Properties predicted by machine learning for known or invented materials.

ML-r2SCAN+rVV10 run on RbNdO2 (space group R-3m, no. 166), neutral oxygen monovacancy (remark: 4f moments left out) finished: net magnetic moment of the vacancy supercell relative to the pristine supercell = 0.008 μ_B
ML-r2SCAN+U run on KMg2Cr2F11 (space group I4/mmm, no. 139) finished: effective electron mass in the c direction = 5.6 m_e